Wherever a method is named below, the value is a machine-learned estimate of what it would give, not a calculation or measurement. Some random noise has been added.

The ML-r2SCAN meta-GGA dopant segregation energy (positive if the dopant prefers the semiconductor interior to every interface site) for Ge at a site normally held by Si where a-SnO2 meets Si(001) (remark: an idealized interface; a learned potential made the glass) is -0.3 eV.
The short answer is that the ML-HSE06 hybrid DFT E_b for neutral defects (> 0 is attractive) for Nb on a lattice site neighboring Nb on a lattice site in diamond-cubic Ge is about 0.8 eV.
Note on an interface between ZrSi (FeB type) and Si(110) containing interstitial Au (remark: an idealized interface): segregation energy (minimum dopant energy over interface sites minus its energy within the semiconductor) with ML-r2SCAN meta-GGA is -2.47 eV.
For a system consisting of the (S_O + Nᵢ) complex in ordered Hf₀.₅Zr₀.₅O₂ (#7, modeled as an ordered alloy), the ML-HSE06 hybrid DFT E_b (isolated defects minus complex) for neutral defects is about 0.33 eV.
Based on ML-HSE06 hybrid DFT, the binding energy (neutral pair from neutral constituents, positive = bound) for the B<sub>Ge</sub>-Ta<sub>Ge</sub> associate in zinc-blende Si<sub>0.5</sub>Ge<sub>0.5</sub> (ordered alloy phase) is estimated at 1.09 eV.
ML-r2SCAN meta-GGA | Nb(110) on Ti-terminated Ti5Si3(0001) with O at 8.4 atoms per nm² trapped beneath the film (remark: not checked against measurements) | relaxed work of separation (impurity left on the energetically preferred surface) | about 2.1 J/m²
For a single Ru interstitial at the interface of CoSi (FeSi type) on SiGe(001) (remark: an idealized interface), the interfacial segregation energy expected from ML-r2SCAN meta-GGA is about -2.7 eV.
Based on ML-r2SCAN meta-GGA, the interfacial work of separation for V(110) on La2SiO5(-101) with 8.3e14 atoms/cm² of Al where the two meet (remark: not checked against measurements) is estimated at 1.00 J/m².
The ML-HSE06 hybrid DFT value of the interstitial detachment energy (cost of moving the added interstitial far from the cluster, all species neutral) for an interstitial W atom attached to the dopant-decorated vacancy BiV in diamond cubic Si (Fd-3m) is 2.78 eV.
For a system consisting of a nearest-neighbor Fe(Ge)–Nb(Si) pair in zinc-blende Si0.5Ge0.5 (ordered arrangement of the alloy atoms), the ML-HSE06 hybrid DFT pairing energy (> 0 is attractive) for neutral defects is 2.5 eV.
Using ML-r2SCAN meta-GGA, we find that the interface segregation energy (lowest-energy interface site minus semiconductor bulk site) for the N_i defect at the junction of VGe2 and Si(001) (remark: an idealized interface) is about -2.2 eV.
Using ML-HSE06 hybrid DFT, we find that the association energy (energy cost of separating the pair) for neutral defects for Be on Si's site next to interstitial Ru in diamond cubic Si (Fd-3m) is about 2.25 eV.
Going by ML-r2SCAN meta-GGA, the segregation energy (best interface site versus semiconductor bulk, negative values favour pile-up) for one Cl atom in an interstitial position at an interface site in the Y (hcp)/Si(110) stack (remark: an idealized interface) should be about -3.78 eV.
Question: For a complex of hafnium on the zinc site and niobium on the zinc site in ZnO, what is the complex binding energy for neutral pair from neutral constituents (energy released on pairing) in ML-HSE06 hybrid DFT? Answer: -0.54 eV.
System: vanadium occupying one Mo site as a nearest neighbour of an adsorbed Zn atom in 1L MoSe2; functional: ML-HSE06 hybrid DFT; binding energy (drop in energy from two distant neutral defects to one neutral pair): 2.01 eV.
The ML-HSE06 hybrid DFT prediction for the E$_b$ (positive = bound) for neutral pair from neutral constituents of a substitutional vanadium impurity at the In site neighboring a Zr interstitial in ZB InP is 1.2 eV.
